Properties predicted by machine learning for possibly hypothetical materials (not simulated directly):

SrZr4(NbO4)6(01-12) slab (R-3, no. 148), from the bulk band edges / ML-r2SCAN / IP 7.84 eV
SrSiF6(10-10) slab (R-3m, no. 166), from the bulk band edges / ML-HSE06 / IP 10.61 eV
SrSn(PO4)2 (P-3), (10-10) surface, from the bulk band edges / ML-r2SCAN / IP 8.91 eV
Zn2In2O5(11-20) slab (R3m, no. 160), from the bulk band edges / ML-HSE06 / IP 6.65 eV
Gd2Mo4O15(001) slab (P-1, no. 2), from the bulk band edges / ML-HSE06 / IP 9.32 eV
BiOTe (Cmce), (100) surface, from the bulk band edges / ML-r2SCAN / IP 4.65 eV
BaAg2MgV2O8 (P-3), (0001) surface, from the bulk band edges / ML-HSE06 / IP 6.15 eV
CsIr5S8 (C2/m), (010) surface, from the bulk band edges / ML-HSE06 / IP 5.24 eV
Ag2MnCr2Se6(13-1) slab (C2/m, no. 12), from the bulk band edges / ML-r2SCAN / IP 5.32 eV
Ba2TiTe4(010) slab (P2_1/m, no. 11), from the bulk band edges / ML-r2SCAN+rVV10 / IP 5.42 eV
Cs2ReCl6 (Fm-3m), (110) surface, from the bulk band edges / ML-HSE06 / IP 7.05 eV
Mg2Ga2Se3O2(0001) slab (P-3m1, no. 164), from the bulk band edges / ML-r2SCAN+rVV10 / IP 5.23 eV
K2Sn2O3(110) slab (Pnma, no. 62), from the bulk band edges / ML-r2SCAN / IP 3.75 eV
Y6TeO12(10-11) slab (R-3, no. 148), from the bulk band edges / ML-HSE06 / IP 7.05 eV
DyGaOSe2 (Pca21), (110) surface, from the bulk band edges / ML-HSE06 (remark: 4f levels left out) / IP 6.24 eV
SrAl2S4 (Pa-3), (100) surface, from the bulk band edges / ML-r2SCAN / IP 6.50 eV